Machine-learning estimates, not calculations

At the ML-predicted r2SCAN level, Zr on the Si site paired with a Si vacancy, q = +1 in 4H-SiC shows a migration enthalpy of 4.67 eV.

According to ML-HSE06, the Mg_Ga-Sr_Ga complex in wurtzite GaN in P63mc has a binding energy (positive if they attract) (Mg_Ga(-1) + Sr_Ga(0) → Mg_Ga–Sr_Ga(-1)) of 0.29 eV.

According to ML-predicted HSE06, a vacancy of Sc next to a vacancy of Sc in cubic Sc2O3 in Ia-3 has a binding energy of the complex formed via v_Sc(-3) + v_Sc(-1) → v_Sc–v_Sc(-4) of 0.35 eV.

According to estimated HSE06, selenium on the oxygen site paired with tin replacing a silicon atom in α-quartz SiO2 in P3221 has a binding energy (positive if they attract) (Se_O(+2) + Sn_Si(0) + h⁺ → Se_O–Sn_Si(+3)) of 2.22 eV.